Crystal	Symmetry	Method	Result
Sc3Ta4CoS16	Pmn21	ML-r2SCAN	ε∞ (r2SCAN) 9.8
RbScSe2	#140	ML-r²SCAN and r²SCAN+rVV10	clamped-ion dielectric permittivity ε(∞) 4.55
BeSnSiO5	#11	ML-HSE06	clamped-ion dielectric permittivity ε(∞) 3.05
BaSeO3	#121	ML-r2SCAN	ε∞ (r2SCAN) 3.19
GeW2AsSe4	P-6	ML-r²SCAN and r²SCAN+rVV10	clamped-ion dielectric permittivity ε(∞) 12.1
Al4V2O9	#165	ML-HSE06, on the structure from r²SCAN+U	high-frequency dielectric constant (HSE06) 3.85
Sr3O2Te	#139	ML-r2SCAN	ε∞ (r2SCAN) 4.47
Rb2Ca3Si4Te4O24	#148	ML-r2SCAN	clamped-ion dielectric permittivity ε(∞) 3.03
AgZnAsS3	#9	ML-r2SCAN	clamped-ion dielectric permittivity ε(∞) 7.25
LiBaMgPrSe4	#61	ML-r2SCAN	ε∞ (r2SCAN) 5.77
SrScSiBO6	#14	ML-r2SCAN	clamped-ion dielectric permittivity ε(∞) 3.18
La3Sc2Ga3O12 garnet	-	ML-r²SCAN and HSE06	clamped-ion dielectric permittivity ε(∞) 3.81
trirutile-type NiTa2O6	-	ML-r²SCAN+U and HSE06	clamped-ion dielectric permittivity ε(∞) 4.77
MnSn2O6	#60	ML-r2SCAN	clamped-ion dielectric permittivity ε(∞) 5.49
CsLi2PSe4	#121	ML-r2SCAN	ε∞ (r2SCAN) 4.34
Zn3Ga8Si24HgSe8	Cm	ML-r2SCAN	clamped-ion dielectric permittivity ε(∞) 10.5